crystal & symmetry & functional & remark & highest zone-center phonon [cm⁻¹] \\
\hline
ordered MgCdBeSi$_{0.5}$Sn$_{2.5}$P$_6$ & I-4, #82 & ML-r2SCAN & without LO-TO splitting & 511 \\
ordered Ba$_{0.75}$Ca$_{0.25}$Te & Pc, #7 & ML-r²SCAN+rVV10 & without LO-TO splitting & 154 \\
Ra$_2$InPaO$_6$ & Fm-3m, #225 & ML-r2SCAN & without LO-TO splitting & 729 \\
Fe$_2$GeS$_4$ & C2/c, #15 & ML-r²SCAN+rVV10 & without LO-TO splitting & 375 \\
SrCa(O2)2 & C2 & ML-r2SCAN & without LO-TO splitting & 887 \\
CuMgBeAlS$_4$ & P2$_1$, #4 & ML-r2SCAN & without LO-TO splitting & 527 \\
YRh$_3$O$_6$ & R3, #146 & ML-r²SCAN+U & without LO-TO splitting & 622 \\
InVF$_3$ & C2/m, #12 & ML-r²SCAN+U & without LO-TO splitting & 438 \\
Mn2DySbO6 & P21/c & ML-r²SCAN+U & without LO-TO splitting & 711 \\
Mg$_6$PtRu$_2$O$_{12}$Cl$_2$ & P-3m1, #164 & ML-r2SCAN & without LO-TO splitting & 788 \\
Po2Pd3Br8Cl12 & Fdd2 & ML-r2SCAN & without LO-TO splitting & 342 \\
CaRu$_2$O$_6$ & Pnma, #62 & ML-r2SCAN & without LO-TO splitting & 762 \\
GaBrCl & I4/mcm, #140 & ML-r²SCAN+rVV10 & without LO-TO splitting & 325 \\
Bi2Y3S6 & P63/mcm & ML-r2SCAN & without LO-TO splitting & 321 \\
Li$_2$GeMo$_3$O$_8$ & P6$_3$mc, #186 & ML-r²SCAN+U & without LO-TO splitting & 785 \\
Mg$_2$MnWN$_4$ & P4/mnc, #128 & ML-r2SCAN & without LO-TO splitting & 856 \\
Y$_2$NCl$_3$ & C2/m, #12 & ML-r2SCAN & without LO-TO splitting & 575 \\
VF2 & Pmmn & ML-r²SCAN+U & without LO-TO splitting & 495 \\
BaP$_2$O$_6$ & C2/c, #15 & ML-r2SCAN & without LO-TO splitting & 1290 \\
BaSO$_3$ & R3m, #160 & ML-r2SCAN & without LO-TO splitting & 928 \\
Sr$_2$CrOsO$_6$ & I4/m, #87 & ML-r²SCAN+U & without LO-TO splitting & 808 \\
Hf$_5$Co$_4$ & P-6, #174 & ML-r2SCAN & without LO-TO splitting & 236 \\
Bi$_2$Ti$_3$O$_9$ & C2/c, #15 & ML-r²SCANh & without LO-TO splitting & 839 \\
VBe$_{12}$ & I4/mmm, #139 & ML-r2SCAN & without LO-TO splitting & 866 \\